Predictions of a model fitted to DFT for materials that may not exist

compound & space group & method & result \\
\hline
matlockite-structured LaOBr(001) with a Pt(001) overlayer & - & ML-r2SCAN+rVV10 with HSE06 band edges & electron injection barrier 2.1 eV \\
monoclinic SnPbTlBr$_5$ & C2/c & ML-r2SCAN+rVV10 & estimated electronic band gap 2.5 eV \\